Task: estimate the ML-r2SCAN+rVV10 result for Sr2MnInTe5 (Cmc21).
Answer: predicted band gap 0.00 eV